{"formula": "amorphous Ta49Ti30La21 oxide", "xc": "ML-r2SCAN+rVV10", "remark": "a learned potential made the glass", "density [g/cm³]": 6.57}
{"formula": "Li in Al at 500 K", "xc": "ML-r²SCAN", "free energy of segregation to grain boundaries [eV]": -0.22}
{"formula": "RuAl(110) on B-terminated Mo₂B(001) (CuAl2 type)", "xc": "ML-r2SCAN+rVV10", "remark": "this method failed a lab check", "work of separation [J/m²]": 4.54}
{"formula": "a-Si–Al–La–O–N (20 at.% Si, 17.6 at.% Al, 3.3 at.% La, 34.9 at.% O and 24.3 at.% N)", "xc": "ML-r2SCAN+rVV10", "remark": "a learned potential made the glass", "density [g/cm³]": 3.32}
{"formula": "rhombohedral Ga₂MgPd₂", "sg": "R3m", "xc": "ML-r²SCAN", "energy of formation [eV per atom]": -0.59}
{"formula": "amorphous SiO2/HfO2 with an oxide layer of 75% Te and 25% Lu", "xc": "ML-r²SCAN", "remark": "a learned potential made the glass; this method failed a lab check; the HfO2 is largely crystalline", "threshold shift [V]": -0.676}
{"formula": "hexagonal AsMg₃P₂Y", "sg": "P6₃mc", "case": "(101̄0) face", "xc": "ML-r2SCAN+rVV10", "ionization potential [eV]": 4.53}
{"formula": "orthorhombic Ba₂InLuSe₅", "sg": "Cmc2₁", "xc": "ML-r2SCAN+rVV10", "hole mass [m_e]": 1.03}
{"formula": "a-Al–La–Si–O (27.1 at.% Al, 8.2 at.% La, 3.9 at.% Si and 60.8 at.% O)", "xc": "an ML model of a learned potential", "density [g/cm³]": 3.75}
{"formula": "junction between InₓGa₁₋ₓP (x = 0.3125) and ZnSe on a (110) GaAs substrate", "xc": "ML-HSE06 with spin–orbit coupling", "remark": "this method failed a lab check", "hole barrier from the first layer into the second [eV]": 0.51}
{"formula": "junction between AlₓGa₁₋ₓSb (x = 0.125) and Al₀.₃₇₅Ga₀.₆₂₅As₀.₀₆₂₅Sb₀.₉₃₇₅ on a (001) AlAs₀.₂₅Sb₀.₇₅ substrate", "xc": "ML-HSE06 with spin–orbit coupling", "remark": "this method failed a lab check", "hole barrier from the first layer into the second [eV]": 0.15}
{"formula": "CaCN₂(011̄2)/Cu₂WS₄(001) stack", "xc": "ML-r2SCAN+rVV10", "remark": "this method failed a lab check", "work of separation [J/m²]": 0.29}
{"formula": "Ta(110) on Pd2Si(11−21) (Fe2P structure)", "xc": "ML-r2SCAN+rVV10", "remark": "this method failed a lab check", "work of separation [J/m²]": 4.11}
{"formula": "BiMgVO5", "sg": "P21/c", "xc": "ML-r2SCAN+rVV10", "bulk modulus [GPa]": 81}
{"formula": "rhombohedral Ba₃O₉Sc₄", "sg": "R3̄m", "case": "chlorine on the oxygen site", "xc": "ML-r2SCAN with HSE06 band edges", "remark": "further charges may be stable", "transition level above valence band (+1/0) [eV]": 4.34}
{"formula": "tetragonal As₂CuEr", "sg": "P4/nmm", "xc": "ML-PBEsol", "resistivity at 300 K [μΩ cm]": 18.0}